Machine-learning estimates, not calculations

When a complex of Hf substituting for Si and Sc substituting for Si (HfSi–ScSi) in β-silicon nitride is calculated with ML-predicted HSE06, the E$_{b}$ for (Hf$_{Si}$–Sc$_{Si}$)′ from Hf$_{Si}^{×}$ + Sc$_{Si}$′ (> 0 is attractive) is -0.02 eV.